Output of a DFT surrogate for real and hypothetical materials (not first-principles results):

compound	symmetry	system	method	remark	result
LaAu10Ta2	Fmmm	-	ML-r2SCAN	-	imaginary dielectric function ε_2 (interband only) at 2 eV 18.9
Cs2U3PuO12	R-3m	-	ML-r²SCAN+U	-	magnetic polarization J 0.143 T
calcium hexafluoroplatinate (01-12)/rhombohedral gallium oxide (01-12), lattice match 2	-	-	ML-r²SCAN+rVV10	-	interface dipole potential 0.46 eV
In(101) on IrO2(101) (rutile structure)	-	-	ML-r²SCAN+rVV10	this method failed a lab check	contact angle θ 0 degrees
LaBiOS2	Pnma	-	ML-r2SCAN	-	max. phononic bandgap width 5 cm-1
As2S5 (arsenic(V) sulfide)	P21/c	-	ML-r²SCAN+rVV10	-	single-crystal elastic constant C11 17 GPa
film of cobalt aluminide (111) on molybdenum diselenide (0001)	-	-	ML-r²SCAN+rVV10 with HSE06 band edges	this method failed a lab check	p-type Schottky barrier 0.85 eV
titanium digermanide (010)/niobium-germanium(100)	-	-	ML-r²SCAN+rVV10	-	contact potential difference 0.86 eV
Pd6Y	Immm	-	ML-r2SCAN	-	min. plasma freq. 3.49 eV
Sr4ON2	P-1	300 K	ML-r2SCAN	-	ρc_v 1.78 MJ/(m³ K)
Zn3Sc2O6	R3m	-	ML-HSE06	-	reflectance in the transparent region below the gap 0.105
Be8B5N10I	Imma	-	ML-r²SCAN+SOC	-	linear spin-splitting coefficient of the conduction band 0.0000 eV Å